Surrogate-model predictions

formula & space group & system & method & remark & result \\
\hline
hexagonal gallium(III) nitride & - & F$_\text{N}$-Co$_\text{i}$ pair & ML-predicted hybrid DFT (HSE06) & - & pairing energy (energy released on pairing) for F$_\text{N}$[2+] + Co$_\text{i}$[2+] ⇌ (F$_\text{N}$–Co$_\text{i}$)[4+] -1.82 eV \\
bixbyite yttria & - & Ta$_\text{Y}$-Y$_\text{i}$ pair & surrogate hybrid DFT (HSE06) & - & pairing energy (energy released on pairing) for Ta$_\text{Y}$[0] + Y$_\text{i}$[0] ⇌ (Ta$_\text{Y}$–Y$_\text{i}$)[0] 1.77 eV \\
silicon carbide (SiC) & P6$_3$mc & interstitial Mo (Mo$_\text{i}$) diffusion, 4H, doubly positive & ML-estimated DFT (r2SCAN) & - & migration barrier 3.12 eV \\
alpha-quartz SiO2 & P3221 & N on O's site next to Na on Si's site & ML-estimated hybrid DFT (HSE06) & shallow levels aren't counted & (2+/+) double donor level below the conduction band 6.1 eV \\
HfO2 & Pca21 & C on O's site next to Na on Hf's site & estimated hybrid DFT (HSE06) & - & pairing energy (energy released on pairing) for C$_\text{O}$[3+] + Na$_\text{Hf}$[3−] ⇌ (C$_\text{O}$–Na$_\text{Hf}$)[0] 2.83 eV \\
monoclinic ZrO2 & P21/c & Cd on Zr's site next to Ti on Zr's site & estimated hybrid DFT (HSE06) & - & pairing energy (energy released on pairing) for neutral defects 0.35 eV \\
HfZrO4 & Pc & Cr migration by the interstitial mechanism, ordered ferroelectric, charge +3 & surrogate DFT (r2SCAN) & - & migration barrier 2.65 eV \\
rutile (titania) & - & Be$_\text{Ti}$-In$_\text{Ti}$ pair & ML-hybrid DFT (HSE06) & - & pairing energy (energy released on pairing) for Be$_\text{Ti}$[+] + In$_\text{Ti}$[0] ⇌ (Be$_\text{Ti}$–In$_\text{Ti}$)[+] 0.69 eV \\
zirconium orthosilicate (ZrSiO$_4$) & I4$_1$/amd & In$_\text{Zr}$-Mg$_\text{Si}$ pair & ML-estimated hybrid DFT (HSE06) & - & pairing energy (energy released on pairing) for In$_\text{Zr}$[0] + Mg$_\text{Si}$[+] ⇌ (In$_\text{Zr}$–Mg$_\text{Si}$)[+] 0.8 eV \\
magnesia (MgO) & Fm-3m & As$_\text{Mg}$-Te$_\text{O}$ pair & ML-hybrid DFT (HSE06) & shallow levels aren't counted & (2+/+) double donor level above the valence band 2.52 eV \\
zincblende gallium(III) arsenide & - & K$_\text{Ga}$-Nb$_\text{Ga}$ pair & surrogate hybrid DFT (HSE06) & shallow levels aren't counted & (−/2−) double acceptor level above the valence band 1.25 eV \\
sapphire (aluminum oxide) & - & Hf$_\text{Al}$-S$_\text{O}$ pair & estimated hybrid DFT (HSE06) & - & pairing energy (energy released on pairing) for Hf$_\text{Al}$[+] + S$_\text{O}$[0] ⇌ (Hf$_\text{Al}$–S$_\text{O}$)[+] 0.09 eV \\
InGaAs2 & P-4m2 & Mn migration by the interstitial mechanism, ordered zinc-blende, charge +1 & ML-estimated hybrid DFT (HSE06) & - & migration barrier 0.47 eV \\
niobium metal (Nb) & Im-3m & diffusion of the O$_\text{Nb}$-Vac$_\text{Nb}$ complex, bcc & ML-predicted DFT (r2SCAN) & - & migration barrier 1.02 eV \\
lanthana (La$_2$O$_3$) & P-3m1 & interstitial Nb (Nb$_\text{i}$) diffusion, hexagonal, singly positive & ML-hybrid DFT (HSE06) & - & migration barrier 1.6 eV \\
β-silicon nitride & - & Hf$_\text{Si}$-Sn$_\text{Si}$ pair & ML-hybrid DFT (HSE06) & - & pairing energy (energy released on pairing) for Hf$_\text{Si}$[0] + Sn$_\text{Si}$[2−] ⇌ (Hf$_\text{Si}$–Sn$_\text{Si}$)[2−] 0.48 eV \\
beta-gallium(III) oxide & - & Sc$_\text{Ga}$-O$_\text{i}$ pair & surrogate hybrid DFT (HSE06) & shallow levels aren't counted & (2+/+) double donor level above the valence band 0.55 eV \\
zinc-blende InP & F-43m & Cd on In's site next to Ta on In's site & estimated hybrid DFT (HSE06) & shallow levels aren't counted & (+/0) donor level above the valence band 1.26 eV \\
diamond-cubic germanium & Fd-3m & Cr$_\text{i}$-F$_\text{i}$ pair & ML-hybrid DFT (HSE06) & shallow levels aren't counted & (+/0) donor level above the valence band 0.39 eV \\
Si & Fd-3m & Ga migration by the interstitial mechanism, diamond-cubic, charge -1 & surrogate DFT (r2SCAN) & - & migration barrier 0.91 eV \\
h-boron nitride & - & S$_\text{N}$-Y$_\text{B}$ pair & ML-hybrid DFT (HSE06) & shallow levels aren't counted & (+/0) donor level above the valence band 3.85 eV \\
2H-WSe2 & P63/mmc & B on W's site next to Br on Se's site & surrogate hybrid DFT (HSE06) & - & pairing energy (energy released on pairing) for neutral defects 1.97 eV \\
bixbyite scandia & - & La$_\text{Sc}$-Cu$_\text{i}$ pair & ML-estimated hybrid DFT (HSE06) & - & pairing energy (energy released on pairing) for neutral defects 0.25 eV \\
beryllia (BeO) & P6$_3$mc & interstitial Ga (Ga$_\text{i}$) diffusion, wurtzite, singly positive & ML-estimated DFT (r2SCAN) & - & migration barrier 0.84 eV \\
wurtzite AlN & P63mc & C on N's site next to interstitial Na & ML-predicted hybrid DFT (HSE06) & - & pairing energy (energy released on pairing) for C$_\text{N}$[+] + Na$_\text{i}$[+] ⇌ (C$_\text{N}$–Na$_\text{i}$)[2+] -0.24 eV \\
cubic diamond (carbon) & - & I$_\text{C}$-N$_\text{C}$ pair & ML-hybrid DFT (HSE06) & - & pairing energy (energy released on pairing) for I$_\text{C}$[−] + N$_\text{C}$[0] ⇌ (I$_\text{C}$–N$_\text{C}$)[−] 3.05 eV \\
germania (GeO$_2$) & P3$_1$21 & interstitial C (C$_\text{i}$) diffusion, α-quartz, doubly negative & estimated hybrid DFT (HSE06) & - & migration barrier 1.79 eV \\
IGZO (InGaZnO$_4$) & P2/m & Na$_\text{In}$-Zr$_\text{Ga}$ pair, ordered alloy phase & estimated hybrid DFT (HSE06) & - & pairing energy (energy released on pairing) for Fermi energy at the conduction band edge 0.78 eV \\
hafnon (hafnium orthosilicate) & - & Na$_\text{Si}$-W$_\text{Si}$ pair & surrogate hybrid DFT (HSE06) & - & pairing energy (energy released on pairing) for Na$_\text{Si}$[2−] + W$_\text{Si}$[2+] ⇌ (Na$_\text{Si}$–W$_\text{Si}$)[0] 1.49 eV \\
tungsten disulphide (WS$_2$) & P6$_3$/mmc & interstitial Cl (Cl$_\text{i}$) diffusion, bulk 2H, singly positive & estimated DFT (r2SCAN) & - & migration barrier 0.89 eV \\
zincblende zinc(II) selenide & F-43m & Ag$_\text{Zn}$-In$_\text{Zn}$ pair & estimated hybrid DFT (HSE06) & shallow levels aren't counted & (+/0) donor level above the valence band 0.13 eV \\
rhodium metal (Rh) & Fm-3m & diffusion of the Ba$_\text{Rh}$-Vac$_\text{Rh}$ complex, fcc & estimated DFT (r2SCAN) & - & migration barrier 2.28 eV \\